Formula; Symmetry; Method; Remark; Result
Sr14AlGeAu6; R3; ML-DFT-r2SCAN; -; ħω_p 1.44 eV
a-Sc0.57Ti0.43Ox; -; ML-r2SCAN+rVV10; a learned potential made the glass; formation energy per atom -3.59 eV per atom